# Predictions of a model fitted to DFT

We ran ML-r²SCAN on BeSnAs2 (Pna21) and found that its hole polaron binding energy is 5 meV.

We ran ML-r²SCAN on wurtzite-derived CdSnN₂ and found that its hole polaron binding energy is 42 meV.

When AgPb₄O₄F (P4/n, #85) is calculated with ML-r²SCAN+rVV10 and r²SCAN, the hole polaron binding energy is 111 meV.

When CaZn3O4 (P3m1) is calculated with ML-r²SCAN, the hole polaron binding energy is 243 meV.

When Ga₄HfSe₄ (I4̄2m, #121) is calculated with ML-r²SCAN, the hole polaron binding energy is 19 meV.

When MgSnN₂ (I4̄2d, #122) is calculated with ML-r²SCAN, the hole polaron binding energy is 98 meV.

When RhSeF (P3m1, #156) is calculated with ML-r²SCAN+rVV10 and r²SCAN, the hole polaron binding energy is 33 meV.

We ran ML-r²SCAN+rVV10 and r²SCAN on ordered AlSb₀.₅As₀.₅ (I4̄2d, #122) and found that its hole polaron binding energy is 9 meV.

When TiSn15S32 (R-3m) is calculated with ML-r²SCAN, the hole polaron binding energy is 61 meV.

When Be2WO5 (P21/c) is calculated with ML-r²SCAN+rVV10 and r²SCAN, the hole polaron binding energy is 305 meV.

We ran ML-r²SCAN on Y₁₅Ta₃Nb₂O₃₅ (P1̄, #2) and found that its hole polaron binding energy is 385 meV.

When C14H17N3 (P-1) is calculated with ML-r²SCAN, the hole polaron binding energy is 141 meV.

We ran ML-r²SCAN on CdTiN₂ (Pna2₁, #33) and found that its hole polaron binding energy is 99 meV.

When Ga₃BC₃ (P6₃/mmc, #194) is calculated with ML-r²SCAN, the hole polaron binding energy is 74 meV.

When AlPSe3Te (P1) is calculated with ML-r²SCAN+rVV10 and r²SCAN, the hole polaron binding energy is 20 meV.

We ran ML-r²SCAN+rVV10 and r²SCAN on Sr₆Cd₆Bi₃Sb₂AsSe₃ (P1̄, #2) and found that its hole polaron binding energy is 14 meV.

When MgGe₂HgAs₄ (P1, #1) is calculated with ML-r²SCAN, the hole polaron binding energy is 4 meV.

When Mg₂Zn₃Cd₅S₁₀ (I23, #197) is calculated with ML-r²SCAN+rVV10 and r²SCAN, the hole polaron binding energy is 60 meV.

When BaLiScSe₂S (Cmcm, #63) is calculated with ML-r²SCAN, the hole polaron binding energy is 58 meV.

When K₄Mg₂PbSn (Amm2, #38) is calculated with ML-r²SCAN, the hole polaron binding energy is 11 meV.

When MgGeN₂ (Pna2₁, #33) is calculated with ML-r²SCAN, the hole polaron binding energy is 150 meV.

We ran ML-r²SCAN on MgCdGe₂P₄ (I4̄, #82) and found that its hole polaron binding energy is 10 meV.

We ran ML-r²SCAN+rVV10 and r²SCAN on Zn₄C₃S₉ (P2/c, #13) and found that its hole polaron binding energy is 60 meV.

When Sr₂MgAl₂P₄ (C2/m, #12) is calculated with ML-r²SCAN, the hole polaron binding energy is 44 meV.

When Cs₂PtSe₄ (C2/m, #12) is calculated with ML-r²SCAN+rVV10 and r²SCAN, the hole polaron binding energy is 28 meV.

When MgPdSeO₆ (P3̄1c, #163) is calculated with ML-r²SCAN, the hole polaron binding energy is 222 meV.

We ran ML-r²SCAN on Ca₂Zn₂Sb₂O (P6₃/mmc, #194) and found that its hole polaron binding energy is 18 meV.

We ran ML-r²SCAN+rVV10 and r²SCAN on Li₂CdSnSe₂S₂ (P2₁/m, #11) and found that its hole polaron binding energy is 53 meV.

When Lu2(GeN2)3 (R-3c) is calculated with ML-r²SCAN, the hole polaron binding energy is 136 meV.

We ran ML-r²SCAN+rVV10 and r²SCAN on BaSnSb₂S₆ (R3̄, #148) and found that its hole polaron binding energy is 62 meV.

When CuMgGaTe3 (I-42m) is calculated with ML-r²SCAN+rVV10 and r²SCAN, the hole polaron binding energy is 10 meV.

We ran ML-r²SCAN+rVV10 and r²SCAN on Ba3P4 (Fdd2) and found that its hole polaron binding energy is 34 meV.